Estimated by a model fitted to DFT

We ran ML-predicted HSE06 on P on Hf's site next to Y on Hf's site in monoclinic HfO2 and found that its complex binding energy for total charge +2 is 0.7 eV.
When Te(O) diffusing via V(O) in charge state 0 in tetragonal ZrO2 is calculated with ML-predicted HSE06, the energy barrier for diffusion (excluding formation) is 3.19 eV.
When the Be_i defect paired with interstitial Cu at nearest-neighbour distance in silicon is calculated with ML-predicted HSE06, the fixed-charge binding energy for Be_i(0) + Cu_i(0) → Be_i–Cu_i(0) is 0.65 eV.
We ran surrogate r2SCAN on lutetium migration by the vacancy mechanism in Al2O3 [R-3c] (corundum, on Al's site, paired with a vacancy of Al, charge -3) and found that its migration barrier is 2.57 eV.
When a complex of vanadium at an interstitial site and C substituting for Ga in gallium nitride is calculated with surrogate HSE06, the Eb (positive means attraction) for C_Ga• + vanadiumᵢ••• -> (C_Ga–vanadiumᵢ)•••• is 0.55 eV.
We ran ML-predicted HSE06 on Te substituting for Si in the first coordination shell of Ge at a site normally held by C in 4H-SiC and found that its binding energy (positive if they attract) (between neutral defects) is 0.22 eV.
We ran ML-HSE06 on the O_i defect and the F interstitial on neighbouring sites in low quartz (SiO2) (remark: shallow levels aren't counted) and found that its 0/-1 charge-state transition energy above the VBM is 3.04 eV.